Estimates for ideal, clean interfaces

Formula  Functional  Remark  Work of separation [J/m²]
FeRh(110)/CuAlTe2(001) junction  ML-r2SCAN+rVV10  this method failed a lab check: work of separation  1.56
P4/mmm SrNb4O6(001) on I4/mmm Pt2Si(112)  ML-r2SCAN+rVV10  -  1.89
HoTl(110)/CdTe(110) junction  ML-r2SCAN+rVV10  this method failed a lab check: work of separation  1.16
FeCo(110)/LaSF(001) junction  ML-r2SCAN+rVV10  this method failed a lab check: work of separation  1.96
BaMoO3(100)/SiGe(110) junction  ML-r2SCAN+rVV10  this method failed a lab check: work of separation  1.79
SnO2(110)/BaZrN2(001) junction  ML-r2SCAN+rVV10  -  1.32
I41/amd Mo2N(001) on P6/mmm LaZn5(10-10)  ML-r2SCAN+rVV10  -  2.76
CoB(110)/CuAl2(101) junction  ML-r2SCAN+rVV10  -  3.75
TiW(110) [bcc (110)]/GdScO3(100) junction  ML-r2SCAN+rVV10  this method failed a lab check: work of separation  2.59
Ti5Si3(0001)/NbTe2(20-1) junction  ML-r2SCAN+rVV10  -  2.04
LaZn(100)/YAg(100) junction  ML-r2SCAN+rVV10  -  2.89
MoC(10-10)/Nb3B2(111) junction  ML-r2SCAN+rVV10  -  5.23